Approximate values from a learned model for real and hypothetical materials (not calculations).

monoclinic Ag2Ga2Se3S in C2, zinc in an interstitial position; an ML model of the study of a defect (r2SCAN, against HSE06's band edges) (remark: further charges may be stable); formation energy of the defect with the Fermi level at mid-gap, under growth conditions that favour it 2.12 eV
cubic CaAl4PdPt in Im-3m; ML-r²SCAN; estimated band gap E_g 0.00 eV
melt-quenched amorphous Ge17Si18Sb31Se34; ML-r2SCAN with HSE06's shift (remark: a learned potential made the glass; this method failed a lab check); estimated Tauc gap 0.68 eV
cubic Ba3CaO4 (110) surface in Pm-3m; an ML model of the study of adsorption in HSE06 (starting from r2SCAN's structures); E_ad of F using HSE06 0.09 eV
monoclinic Cu2MgSiSeS3 in Cm, nitrogen substitutional on selenium; ML-DD-RSH-CAM (remark: further charges may be stable); (0/−1) thermodynamic transition level above the valence band edge 1.33 eV
Tm3TiSb3Pb6O20 in R3; ML-r²SCAN; G 62 GPa
tetragonal Ti2MoTl in P4/mmm; ML-r²SCAN; bulk elastic modulus 136 GPa
melt-quenched amorphous Sn35Ta5S60; ML-r2SCAN+rVV10 (remark: a learned potential made the glass); density 4.39 g/cc